Machine-learning estimates, not calculations

* I4/mmm Sr4As2O(001) on Pbam Pb3O4(100): ML-predicted r2SCAN+rVV10 work of interfacial separation 1.15 J/m2
* cubic CsPbCl3(100)/tetragonal InGaAs2(100) [zincblende (110)] interface: ML-predicted r2SCAN+rVV10 work of interfacial separation 0.51 J/m2
* Fdd2 Y3Ge5(001) on P4/nmm BaZrN2(001): ML-predicted r2SCAN+rVV10 (remark: this method failed a lab check: work of separation) work of interfacial separation 0.85 J/m2
* TiAl3-type NbGa3(101)/cubic Ar(111) interface: ML-predicted r2SCAN+rVV10 (remark: this method failed a lab check: work of separation) work of interfacial separation 0.17 J/m2
* face-centered cubic Au(111)/half-Heusler TaRuSb(100) interface: ML-predicted r2SCAN+rVV10 (remark: this method failed a lab check: work of separation) work of interfacial separation 2.52 J/m2
* hexagonal ZnS(10-10) [4H polytype]/cubic PbS(111) interface: ML-predicted r2SCAN+rVV10 work of interfacial separation 0.33 J/m2
* orthorhombic Mg2SiO4(101)/chalcopyrite MgGeP2(001) interface: ML-predicted r2SCAN+rVV10 work of interfacial separation 1.39 J/m2
* NaCl-type ThP(100)/cubic LaPt2(100) interface: ML-predicted r2SCAN+rVV10 work of interfacial separation 2.15 J/m2